Surrogate-model predictions for known or invented materials (not calculations):

scheelite-type HfGeO₄(001)/cubic InP(110) by ML-r²SCAN+rVV10 (remark: this method failed a lab check) -> separation work 0.53 J/m²
Fe2AlSb (Fm-3m) by ML-r²SCAN -> bulk modulus K 110 GPa
Pd(111) bonded to scheelite-type CaWO₄(001) by ML-r²SCAN+rVV10 (remark: this method failed a lab check) -> ideal work of separation (W_sep) 0.71 J/m²
Ge₁₂As₁₅Se₆₆S₇ glass (at.%) by an ML model of a learned potential -> specific mass 3.94 g/cm^3
ZnAl₄Sb₄S (R3m) by ML-r²SCAN+rVV10 -> hole effective mass mp* 0.39 mₑ
K₆Na₂As₂S (P4₂/mcm) by ML-r²SCAN+rVV10 -> hole effective mass mp* 3.20 mₑ
GaAs(110)–RhBi₂ interface by ML-r²SCAN with HSE06 band edges (remark: this method failed a lab check) -> Schottky barrier to the conduction band 0.71 eV
CsMn₂Fe₄B₈(310) slab (Pm3̄m) by ML-r²SCAN -> E_vac − EF 3.54 eV